| Compound | Space group | System | Functional | Directionally averaged lattice thermal conductivity κ_l at 300 K for a monoisotopic composition (Peierls–Boltzmann equation, r2SCAN) [W/(m·K)] |
|---|---|---|---|---|
| ordered TaIrSn0.5Ge0.5 | Pm, monoclinic | temperature: 300 | ML-DFT-r2SCAN | 19.9 |